# Output of a DFT surrogate for possibly hypothetical materials

Task: estimate the ML-r²SCAN result for Mg2RhAl3 in Amm2.
Answer: intrinsic resistivity at 300 K 20.2 uOhm cm

Task: estimate the ML-r²SCAN result for YP in Fm-3m.
Answer: intrinsic resistivity at 300 K 27.8 uOhm cm

Q: What does ML-PBEsol give for La4BiTe3 in R-3m?
A: The intrinsic resistivity at 300 K is 30.9 uOhm cm.

Task: estimate the ML-r²SCAN result for CrMo3 in R-3m.
Answer: intrinsic resistivity at 300 K 9.3 uOhm cm

Q: What does ML-r²SCAN give for PdGaAl in R-3m?
A: The intrinsic resistivity at 300 K is 10.9 uOhm cm.

Task: estimate the ML-r²SCAN result for Cu5MoGa in P4/mmm.
Answer: intrinsic resistivity at 300 K 21.6 uOhm cm

Task: estimate the ML-r²SCAN result for AgZn5Al2 in Pbam.
Answer: intrinsic resistivity at 300 K 6.2 uOhm cm

Task: estimate the ML-r²SCAN result for TiC in Fm-3m.
Answer: intrinsic resistivity at 300 K 12.1 uOhm cm

Q: What does ML-r²SCAN give for YAu6Ge2 in P4/mmm?
A: The intrinsic resistivity at 300 K is 27.1 uOhm cm.

Q: What does ML-r²SCAN give for Hf4C3Se in R-3m?
A: The intrinsic resistivity at 300 K is 24.9 uOhm cm.

Q: What does ML-PBEsol give for TmRuSi in Immm?
A: The intrinsic resistivity at 300 K is 50 uOhm cm.

Q: What does ML-PBEsol + spin-orbit coupling give for HfMg3In4Ag8 in P1?
A: The intrinsic resistivity at 300 K is 21.3 uOhm cm.